Machine-learning estimates, not calculations

Calculations on the Ni_Hf substitutional defect directly beside C occupying one Hf site in monoclinic HfO2 with estimated HSE06 yield a binding energy of the 0 complex of 0.97 eV.

With ML-predicted HSE06, we obtain for substitutional Sc on the Si site and the Be-on-Si substitution on neighbouring sites in β-Si3N4 a neutral binding energy of 1.25 eV.